Task: estimate the ML-r²SCAN result for BaNd2Cr9CuO19 (0 1 0) in P2/c, #13 (remark: 4f levels left out).
Answer: E_vac − E_VBM 4.42 eV

Q: What does ML-HSE06 give for Al_Zn in monoclinic ZnWO4 (remark: further charges may be stable)?
A: The donor level (1+/0) above Ev is 4.01 eV.

Task: estimate the ML-r²SCAN result for Ta2Si (0 1 0) in Fddd, #70.
Answer: workfunction 4.11 eV

Task: estimate the ML-r2SCAN+rVV10 with HSE06 band edges result for V_Ba in BaLaFeSbTeSe2 in P-1, #2 (growth conditions most conducive to defect formation) (remark: further charges may be stable).
Answer: defect formation enthalpy with the Fermi energy at midgap 1.23 eV

Task: estimate the ML-HSE06 + SOC result for the AlAs0.0625Sb0.9375/InP interface on a (001) InP substrate (remark: this method failed a lab check).
Answer: Ec(InP) - Ec(AlAs0.0625Sb0.9375) -0.59 eV

Task: estimate the ML-HSE06 result for Sr4Ca5AsI3N4 in P-3m1.
Answer: predicted energy band gap 2.20 eV

Q: What does ML-HSE06 give for Al2Ge6Pb2Se11 in I41/amd, #141?
A: The clamped-ion dielectric permittivity ε(∞) is 11.9.

Q: What does ML-G0W0 with spin-orbit coupling give for Ac3Tl4Ag5Bi4S16 in R-3c, #167?
A: The predicted energy band gap is 1.35 eV.